Machine-learned estimates follow: all values approximate what the named method would give, and none is a calculation or measurement. Some random noise has been added.

In the surrogate HSE06 description of interstitial Au next to interstitial Hf in alpha-quartz GeO2 (P3121), the binding energy (positive if they attract) (between neutral defects) is 0.55 eV.
At the surrogate HSE06 level, the binding energy (neutral defects, positive means attraction) for a substitutional Pt impurity at the Zr site complexed with a substitutional Se impurity at the O site (PtZr–SeO) in monoclinic ZrO2 is 2.0 eV.
The predicted binding energy of the complex for neutral pair from neutral constituents (energy cost of separating the pair) for the complex formed by P substituting for O and Si substituting for O (P_{O}–Si_{O}) in ferroelectric orthorhombic HfO2, using surrogate HSE06, is 1.4 eV.
In the surrogate HSE06 description of Ca on Ti's site next to Li on Ti's site in tetragonal SrTiO3 (I4/mcm), the binding energy E<sub>b</sub> (> 0 is attractive) for neutral pair from neutral constituents is about -0.61 eV.
For N-site S adjacent to N-site S (S_N–S_N) in GaN, the binding energy Eb for neutral defects (positive means attraction) expected from surrogate HSE06 is 0.6 eV.
With surrogate HSE06, the binding energy Eb (neutral pair from neutral constituents, positive means attraction) for Ge on Sn's site next to interstitial Zr in alpha-SnO (P4/nmm) is about 0.34 eV.
The surrogate HSE06 data give the binding energy of the complex (> 0 is attractive) for neutral pair from neutral constituents for the complex formed by a Ca-for-Ga substitution and Cr in an interstitial position in wurtzite GaN as 3.4 eV.
The surrogate HSE06 result for the binding energy of the complex (neutral pair from neutral constituents, energy cost of separating the pair) of Au on Ga's site next to interstitial W in β-Ga2O3 (C2/m) is 5.4 eV.
Surrogate HSE06 | the P_O-Bi_O complex in cubic Sc2O3 | binding energy (positive if they attract) (between neutral defects) | 0.5 eV
Going by surrogate HSE06, the binding energy (positive if they attract) (between neutral defects) for the Ti–Cu complex (Ti_{i}–Cu_{Hf}) in HfO2 (Pca21) should be 7.6 eV.
The surrogate HSE06 number for the binding energy (positive if they attract) (between neutral defects) of Bi on O's site next to F on O's site in cubic Y2O3 (Ia-3) is about 2.94 eV.
